Estimates for ideal, clean interfaces

cubic MgAg(100)/monoclinic HfO2(11-1) interface by ML-predicted r2SCAN+rVV10 (remark: this method failed a lab check: work of separation) → work of separation 1.25 J m⁻²
cubic LaZn(100)/tetragonal Mo2B(001) interface by ML-predicted r2SCAN+rVV10 → work of separation 3.84 J m⁻²
P63mc MoN(10-10) on P4/nmm ZrSiSe(001) by ML-predicted r2SCAN+rVV10 → work of separation 0.66 J m⁻²
tetragonal SrNb4O6(001)/cubic CaTe(100) interface by ML-predicted r2SCAN+rVV10 (remark: this method failed a lab check: work of separation) → work of separation 0.69 J m⁻²
P4/mbm KAlF4(102) on I-42d CdSnAs2(101) by ML-predicted r2SCAN+rVV10 → work of separation 0.27 J m⁻²
cubic ScS(100)/fcc Co(100) interface by ML-predicted r2SCAN+rVV10 → work of separation 2.11 J m⁻²
antiperovskite K3OI(100)/rhombohedral MnTiO3(10-14) interface by ML-predicted r2SCAN+rVV10 → work of separation 1.16 J m⁻²
cubic Ir(111)/FeB-type ZrGe(001) interface by ML-predicted r2SCAN+rVV10 → work of separation 3.83 J m⁻²
F-43m NbRuSb(110) on F-43m ScPdSb(100) by ML-predicted r2SCAN+rVV10 → work of separation 2.09 J m⁻²
Mo(110) on Mg-ended KMgF3(001) (cubic perovskite structure) by ML-predicted r2SCAN+rVV10 (remark: this method failed a lab check: a work of adhesion's change between two substrates) → work of separation 0.56 J m⁻²
cubic HoTl(110)/orthorhombic IrSi(101) interface by ML-predicted r2SCAN+rVV10 → work of separation 2.77 J m⁻²
hexagonal YGa2(10-11)/tetragonal SrS2(100) interface by ML-predicted r2SCAN+rVV10 (remark: this method failed a lab check: work of separation) → work of separation 1.98 J m⁻²
Be(0001)/fluorite-structured NiSi2(111) stack by ML-predicted r2SCAN+rVV10 (remark: this method has passed no lab check, and failed one on pairs that react) → work of separation 2.1 J m⁻²
TiAl(101)/monoclinic tungsten trioxide-structured WO3(010) stack by ML-predicted r2SCAN+rVV10 (remark: this method failed a lab check: a work of adhesion's change between two substrates) → work of separation 2.69 J m⁻²
orthorhombic ZrTe5(010)/trigonal BaMg2As2(0001) interface by ML-predicted r2SCAN+rVV10 (remark: this method failed a lab check: work of separation) → work of separation 0.34 J m⁻²
cubic GaAs(110)/rhombohedral KErTe2(10-14) interface by ML-predicted r2SCAN+rVV10 → work of separation 0.37 J m⁻²
I4/mmm In(110) on P-3m1 MgBe2N2(10-11) by ML-predicted r2SCAN+rVV10 (remark: this method failed a lab check: work of separation) → work of separation 0.38 J m⁻²
Im-3m Li(110) on Fm-3m Co2MnGe(110) by ML-predicted r2SCAN+rVV10 → work of separation 2.16 J m⁻²
Fd-3m Bi2Ru2O7(111) on Pmn21 WTe2(001) by ML-predicted r2SCAN+rVV10 → work of separation 0.69 J m⁻²
Fm-3m HfC(100) on F-43m ScAuSn(100) by ML-predicted r2SCAN+rVV10 (remark: this method failed a lab check: work of separation) → work of separation 1.42 J m⁻²
Pnma TiB(101) on Pm-3m AuZn(111) by ML-predicted r2SCAN+rVV10 → work of separation 3.47 J m⁻²
β-Mo2N(001)/tetragonal W2B(211) interface by ML-predicted r2SCAN+rVV10 → work of separation 4.15 J m⁻²
I-42d AgGaTe2(110) on I-42d CdSnAs2(101) by ML-predicted r2SCAN+rVV10 → work of separation 0.58 J m⁻²
bcc Mo(111)/B2 PrMg(100) interface by ML-predicted r2SCAN+rVV10 → work of separation 3.25 J m⁻²